Surrogate-model predictions.

| formula | space group | system | theory | result |
|---|---|---|---|---|
| Th2As3S | P21/m | (20-1) surface | ML-r2SCAN | E_vac − E_F 4.33 eV |
| BN8Nb3VY4 | P4/mmm | - | ML-r²SCAN, quasi-harmonic to first order | mean linear thermal expansion coefficient at 300 K from r2SCAN 7.5 10⁻⁶/K |